These calculated values have been blurred a little, so none is exact

approximate HSE06 predicts that C at an O site next to C in place of one O atom in monoclinic Ga2O3 has a E(+2/+1) − E_VBM of 3.54 eV.
approximate HSE06 predicts that N on the O site paired with Y replacing a Hf atom in ferroelectric orthorhombic HfO2 has a transition level above valence band (+1/0) of 2.13 eV.